CuBBrS in Cc; ML-r²SCANh (remark: without LO-TO splitting); top optical phonon: 807 cm⁻¹
RbAs(IO3)4 in C2; ML-r²SCAN (remark: without LO-TO splitting); top optical phonon: 837 cm⁻¹
Be2BO2(BO3) in Ima2; ML-r²SCAN (remark: without LO-TO splitting); top optical phonon: 1397 cm⁻¹
Mg3In2O6 in Pmc21; ML-r²SCAN (remark: without LO-TO splitting); top optical phonon: 647 cm⁻¹
Li12Ga2SiO13 in P321; ML-r²SCAN (remark: without LO-TO splitting); top optical phonon: 931 cm⁻¹
Mg7SnP16 in Immm; ML-r²SCAN (remark: without LO-TO splitting); top optical phonon: 471 cm⁻¹
Sr5PbSe6 in P42/m; ML-r²SCAN+rVV10 (remark: without LO-TO splitting); top optical phonon: 161 cm⁻¹
Fr2NiH4 in P42/mnm; ML-r²SCAN (remark: without LO-TO splitting); top optical phonon: 1776 cm⁻¹
Ag2Rh2TiS6 in P-31m; ML-r²SCAN (remark: without LO-TO splitting); top optical phonon: 359 cm⁻¹
Ni8W in I4/mmm; ML-r²SCAN (remark: without LO-TO splitting); top optical phonon: 294 cm⁻¹
KIrO4 in I41/a; ML-r²SCAN (remark: without LO-TO splitting); top optical phonon: 886 cm⁻¹
Mn2SiS4 in Pnma; ML-r²SCAN (remark: without LO-TO splitting); top optical phonon: 541 cm⁻¹
SrNbVO6 in C2/m; ML-r²SCAN (remark: without LO-TO splitting); top optical phonon: 882 cm⁻¹
CsAuC8 in Pmmm; ML-r²SCAN (remark: without LO-TO splitting); top optical phonon: 1711 cm⁻¹
BiAlO3 in P4mm; ML-r²SCAN (remark: without LO-TO splitting); top optical phonon: 709 cm⁻¹
GaVO4 in Pca21; ML-r²SCAN (remark: without LO-TO splitting); top optical phonon: 963 cm⁻¹
C6H4CuW6O2 in P21/m; ML-r²SCAN+rVV10 (remark: without LO-TO splitting); top optical phonon: 2098 cm⁻¹
AlCr3VS8 in P-4m2; ML-r²SCAN+rVV10 (remark: without LO-TO splitting); top optical phonon: 445 cm⁻¹
Mn3TeAs2N in Cmcm; ML-r²SCAN (remark: without LO-TO splitting); top optical phonon: 624 cm⁻¹
Cr3Ag8IBrO12 in P63/m; ML-r²SCAN (remark: without LO-TO splitting); top optical phonon: 854 cm⁻¹
BaNd2O4 in Pnma; ML-r²SCAN (remark: without LO-TO splitting); top optical phonon: 557 cm⁻¹
Sr2AsBr in I41/amd; ML-HSEsol (remark: without LO-TO splitting); top optical phonon: 174 cm⁻¹
As3TeSe3 in R-3; ML-r²SCAN+rVV10 (remark: without LO-TO splitting); top optical phonon: 244 cm⁻¹
Ba3HfZrPtO9 in C2/m; ML-r²SCAN+U (remark: without LO-TO splitting); top optical phonon: 809 cm⁻¹
LiCdSiAs2S in C2221; ML-r²SCANh (remark: without LO-TO splitting); top optical phonon: 506 cm⁻¹
Pb5SnSe6 in C2/m; ML-r²SCAN+rVV10 (remark: without LO-TO splitting); top optical phonon: 138 cm⁻¹
NbHSeS in R3m; ML-r²SCAN+rVV10 (remark: without LO-TO splitting); top optical phonon: 1349 cm⁻¹
B2O3 in P-6; ML-r²SCAN (remark: without LO-TO splitting); top optical phonon: 1574 cm⁻¹
Li2ThN2 in P-3m1; ML-r²SCAN (remark: without LO-TO splitting); top optical phonon: 579 cm⁻¹
NH4VO3 in P63; ML-r²SCAN+U (remark: without LO-TO splitting); top optical phonon: 3420 cm⁻¹
Mg2Ti3WSe4O22 in P21; ML-r²SCAN (remark: without LO-TO splitting); top optical phonon: 983 cm⁻¹
ScIrSn in Pnma; ML-r²SCAN (remark: without LO-TO splitting); top optical phonon: 251 cm⁻¹